Task: estimate the ML-r2SCAN with HSE06 band edges result for the Ni3B/ZnO(0001) contact (remark: this method failed a lab check).
Answer: Schottky barrier Φ_n -0.06 eV

Q: What does ML-r2SCAN with HSE06 band edges give for the ScPd2Ga/6H-SiC(000-1) contact (remark: this method failed a lab check)?
A: The Schottky barrier Φ_n is 1.26 eV.

Task: estimate the ML-r2SCAN with HSE06 band edges result for RhSn on Ge(111) (remark: this method failed a lab check).
Answer: Schottky barrier Φ_n 0.66 eV

Task: estimate the ML-r2SCAN with HSE06 band edges result for the NbPt2/GaP(100) contact (remark: this method failed a lab check).
Answer: Schottky barrier Φ_n 1.19 eV

Q: What does ML-r2SCAN with HSE06 band edges give for the Ta/AlGaN2(0001) contact (remark: this method failed a lab check)?
A: The Schottky barrier Φ_n is 1.23 eV.

Task: estimate the ML-r2SCAN with HSE06 band edges result for the YAg/Si(110) contact, with interfacial Ga (remark: this method failed a lab check).
Answer: Schottky barrier Φ_n 0.42 eV

Task: estimate the ML-r2SCAN with HSE06 band edges result for the CoAl/Si(100) contact (remark: this method failed a lab check).
Answer: Schottky barrier Φ_n 0.51 eV

Q: What does ML-r2SCAN with HSE06 band edges give for the ZrIr3/CdTe(001) contact (remark: this method failed a lab check)?
A: The Schottky barrier Φ_n is 0.54 eV.

Q: What does ML-r2SCAN with HSE06 band edges give for La2Ni3 on GaP(001) (remark: this method failed a lab check)?
A: The Schottky barrier Φ_n is 0.95 eV.

Task: estimate the ML-r2SCAN with HSE06 band edges result for the YGa/AlGaSb2(001) contact (remark: this method failed a lab check).
Answer: Schottky barrier Φ_n 0.29 eV

Q: What does ML-r2SCAN with HSE06 band edges give for the ZrPt3/diamond(100) contact (remark: this method failed a lab check)?
A: The Schottky barrier Φ_n is 4.37 eV.

Q: What does ML-r2SCAN with HSE06 band edges give for the BeAu/AlGaSb2(110) contact (remark: this method failed a lab check)?
A: The Schottky barrier Φ_n is 0.47 eV.

Q: What does ML-r2SCAN with HSE06 band edges give for the TiRh3/3C-SiC(110) contact (remark: this method failed a lab check)?
A: The Schottky barrier Φ_n is 0.70 eV.

Q: What does ML-r2SCAN with HSE06 band edges give for the Sc5Si3/CdZnTe2(110) contact (remark: this method failed a lab check)?
A: The Schottky barrier Φ_n is 0.30 eV.

Task: estimate the ML-r2SCAN with HSE06 band edges result for VNi2 on Si(110) (remark: this method failed a lab check).
Answer: Schottky barrier Φ_n 0.55 eV

Task: estimate the ML-r2SCAN with HSE06 band edges result for the VNi3/InGaAs2(001) contact (remark: this method failed a lab check).
Answer: Schottky barrier Φ_n -0.01 eV

Task: estimate the ML-r2SCAN with HSE06 band edges result for the Au3Zn/diamond(110) contact (remark: this method failed a lab check).
Answer: Schottky barrier Φ_n 3.96 eV

Task: estimate the ML-r2SCAN with HSE06 band edges result for the Ta2Co/F-terminated diamond(111) contact (remark: this method failed a lab check).
Answer: Schottky barrier Φ_n 0.62 eV

Task: estimate the ML-r2SCAN with HSE06 band edges result for the Hf2Ni/GaN(000-1) contact (remark: this method failed a lab check).
Answer: Schottky barrier Φ_n 0.55 eV

Task: estimate the ML-r2SCAN with HSE06 band edges result for Zr3Au on F-terminated diamond(110) (remark: this method failed a lab check).
Answer: Schottky barrier Φ_n 0.72 eV

Q: What does ML-r2SCAN with HSE06 band edges give for the Pt3Zn/Ge(100) contact (remark: this method failed a lab check)?
A: The Schottky barrier Φ_n is 0.66 eV.

Q: What does ML-r2SCAN with HSE06 band edges give for the Ti2Ga/InP(100) contact (remark: this method failed a lab check)?
A: The Schottky barrier Φ_n is 0.32 eV.

Task: estimate the ML-r2SCAN with HSE06 band edges result for the V3Ir/F-terminated diamond(110) contact (remark: this method failed a lab check).
Answer: Schottky barrier Φ_n 0.89 eV

Task: estimate the ML-r2SCAN with HSE06 band edges result for RhIn on diamond(111) (remark: this method failed a lab check).
Answer: Schottky barrier Φ_n 4.17 eV